Neural-network predictions for real and hypothetical materials (not calculations):

Within ML-r2SCAN+rVV10, a Sn2Se3(0001) slab (space group P-3m1, No. 164) is found to have a work function φ of 5.11 eV.
Within ML-r2SCAN, CaAgTaO4 (space group Pnma, No. 62) is found to have an elastic shear modulus of 35.8 GPa.
a La4Ir2Sb(010) slab (space group Cmcm, No. 63) was studied in ML-r2SCAN, where its surface energy per unit area equals 0.65 J/m2.
GdTa3O9 (space group Pm) was studied in ML-HSE06, on the structure from r2SCAN, where its ion-clamped dielectric constant from the HSE06 hybrid functional equals 4.62.
amorphous Hf43In28Si19Zn10 oxide was studied in ML-r2SCAN+rVV10 (remark: a learned potential made the glass), where its Young's modulus E equals 113 GPa.
ZnSnP4O12 (space group C2/c, No. 15) was studied in ML-r2SCAN, where its electronic contribution to the dielectric constant equals 2.87.
a PrCd(110) [Pm-3m]/CuBS2(101) [I-42d] junction was studied in ML-r2SCAN+rVV10 (remark: this method failed a lab check), where its work of separation (WoS) equals 1.91 J/m2.
NaZn2CdSnBSe7 (space group P-42m, No. 111) (temperature: 300) was studied in ML-r2SCAN+rVV10, where its Tr(κL)/3 of the isotopically pure material at room temperature (BTE, r2SCAN functional) equals 2.17 W/m-K.
Within ML-r2SCAN, an Al6Si2Ni3As(120) slab (space group Pmm2, No. 25) is found to have a r2SCAN-calculated adsorption energy E_ads for H2O of -0.72 eV.
Within ML-r2SCAN+rVV10, a ScNbO4(110) [P2/c]/Ge(110) [Fd-3m] junction, fit 2 (remark: this method failed a lab check) is found to have a work of separation (WoS) of 0.78 J/m2.
A dilute Si solute in Pt (space group Im-3m) was studied in ML-r2SCAN, where its enthalpy of solution from the pure element equals -1.46 eV.
the Zn(0001)/La-terminated La2SiO5(010) interface was studied in ML-r2SCAN+rVV10 with HSE06 band edges, where its Schottky barrier height for electrons equals 2.29 eV.
Within ML-r2SCAN, La6Mg3Zn4 (space group P4/mmm, No. 123) is found to have a plasma frequency ωp of 2.78 eV.
Cu vacancy in Hf2CoCuSn2 (space group P-4m2) was studied in ML-HSE06 (remark: further charges may be stable), where its (0/-) charge transition level above the VBM equals 0.18 eV.
W3MoTe8 (space group P-6m2) was studied in ML-r2SCAN and r2SCAN+rVV10, where its electronic contribution to the dielectric constant equals 14.4.
a-Ge30Ga16Si5S49 was studied in ML-r2SCAN+D3 (remark: a learned potential made the glass), where its energy of formation per atom equals -0.33 eV per atom.